Learned estimates of DFT results for known or invented materials (not first-principles results)

Crystal & Space group & Functional & Shear modulus [GPa] \\
\hline
Nb5AlGePd3 & Pmmn & ML-DFT (r2SCAN) & 59 \\
V2Ir3Zn2 & C2/m & ML-DFT (r2SCAN) & 90 \\
CaMn(SO$_4$)$_2$ & C2/m & ML-r²SCAN+U & 31.7 \\
Mg$_2$V$_4$Ni$_{15}$P$_5$ & F222 & ML-DFT (r2SCAN) & 80 \\